Q: What does ML-r²SCAN with HSE06 band edges give for a sulfur self-interstitial in ordered ZnTe0.125S0.875 (space group No. 216) (at the allowed chemical potentials that minimize its formation energy) (remark: further charges may be stable)?
A: The formation energy with the Fermi level at midgap is 2.63 eV.

Q: What does ML-DFT (r2SCAN) give for Ba2RbGeO4Br (space group No. 140)?
A: The electronic contribution to the dielectric constant is 3.28.